Surrogate-model predictions for known or invented materials (not calculations)

ML-r2SCAN+U shifted to the HSE06 gap run on CsCoSe2O8 (space group P-1) finished: νd = 12.1
ML-r2SCAN+rVV10 run on P212121 Ag2GeO3(010) on R-3m MgCN2(01-12) finished: interface dipole potential step ΔV = 0.67 eV
ML-r2SCAN+rVV10 run on SmKSiS4 (space group P212121) finished: TD derived from the average phonon frequency = 433 K
ML-r²SCAN run on Mg2K2FrF7 (space group I4/mmm) finished: density of states effective mass of holes = 12.4 m_0
ML-r2SCAN+rVV10 run on AlNaK2Sb2 (space group Ibam) finished: VB1–VB2 splitting = 0.083 eV
ML-r²SCAN run on Au5Mg4Ge (space group P4/mmm) finished: volume = 17.5 Å3/atom
ML-r2SCAN+rVV10 run on ScK3Br6 (space group C2/c) finished: crystal binding energy relative to isolated atoms = 3.56 eV per atom
ML-HSE run on W2NaK3O8 (space group P-3m1) finished: estimated spin-orbit-corrected direct band-gap energy = 6.60 eV
ML-r²SCAN run on Ga2Al3 (space group P-3m1) finished: stiffness matrix element C11 = 100 GPa
ML-r²SCAN run on NbFeRh6 (space group P4/mmm) finished: resistivity–mean free path product (ρλ) = 9.8 ×10⁻¹⁶ Ω m²
ML-r2SCAN shifted to the HSE06 gap run on PbTiWO6 (space group P-31c) finished: refractive index nc at 589 nm = 2.39
ML-r²SCAN run on PtMoSb (space group P3212) finished: resistivity–mean free path product along the worst axis = 38.4 ×10⁻¹⁶ Ω m²